Rough figures, taken from calculations and perturbed at random.

For the energy relative to the main interface site (in place of Si, in the first atomic layer of Si) for Sn substituting for Ge or Si at the Ge/Si(111) heterointerface (1.95 × 10¹⁴ atoms per square centimeter), the approximate DFT (r2SCAN) value is about 0.0 eV.
Within approximate DFT (r2SCAN), the energy relative to the main interface site (as an interstitial, in the interior of GaN) for interstitial Cl at the Al$_{0.25}$Ga$_{0.75}$N/GaN(0001) interface (2.85 × 10¹⁴ atoms per square centimeter) (remark: a nearly equal site gives another shift) comes to 0.02 eV.
Approximate hybrid DFT (HSE06) energy relative to the main interface site (in place of Si, in the interior of Si) for Sn replacing Ge or Si at the interface between Si$_{0.75}$Ge$_{0.25}$ and the Si(001) substrate (1.69 × 10¹⁴ atoms per square centimeter) (remark: the alloy is an ordered stand-in): 0.04 eV.
Within the approximate hybrid DFT (HSE06) approximation, the energy relative to the main interface site (as an interstitial, in the interior of Si0.75Ge0.25) for O as an interstitial at the interface of Si on Si0.75Ge0.25(001) (1.66×10¹⁴ per cm²) (remark: the alloy is an ordered stand-in; a nearly equal site gives another shift) takes the value about -0.02 eV.
Note that the approximate hybrid DFT (HSE06) energy relative to the main interface site (in place of Si, in the first atomic layer of Si) for GaP on Si(001) with Al incorporated on Si sites at the interface (1.69 × 10¹⁴ atoms per square centimeter) is -0.01 eV.
The approximate hybrid DFT (HSE06) functional places the energy relative to the main interface site (in place of Ga, in the first atomic layer of In0.5Ga0.5P) for Sc in place of Ga or In at the interface of In0.5Ga0.5P on GaAs(001) (1.56×10¹⁴ per cm²) at about 0.04 eV.
Approximate DFT (r2SCAN) predicts the energy relative to the main interface site (in place of Ge, in the second atomic layer of Si0.75Ge0.25) for Te in place of Ge or Si at the interface of Si0.75Ge0.25 on Si(001) (1.69×10¹⁴ per cm²) (remark: the alloy is an ordered stand-in) to be about 0.07 eV.
The entry for Mg replacing Ge or Si at the interface between Si$_{0.75}$Ge$_{0.25}$ and the Si(110) substrate (1.19 × 10¹⁴ atoms per square centimeter) (remark: another sort of site lies lower; the alloy is an ordered stand-in) records the approximate hybrid DFT (HSE06) energy relative to the main interface site (as an interstitial, in the interface) as about 0.01 eV.
The table lists the approximate DFT (r2SCAN) energy relative to the main interface site (in place of As, in the fourth atomic layer of GaAs) for In$_{0.25}$Ga$_{0.75}$As on (001) GaAs with Bi substitution for As at the interface (1.56 × 10¹⁴ atoms per square centimeter) as about 0.0 eV.
